Estimates, from a fitted model

For each compound: ML-estimated bulk modulus K [GPa]; ML-estimated volume per atom [Å³ per atom]; ML-estimated indentation hardness [HV]
DyZn₂ 68 20 307
Ti3Al1.1C1.75Si0.05 (P63/mmc) 157 13.1 728
Al₁.₁₉₄Fe₀.₁₈Co₀.₇₄Sn₀.₀₈B₀.₇₉₆O₄ 194 9.1 1397
P2ErS 89 19.2 524
Sr2DyOsO6 147 13.8 954
LaMn₀.₈₅Ga₀.₁₅O₃ 144 12.2 929
EuMoO4 89 13.9 638
Ca(GaSi)₂ 66 21 548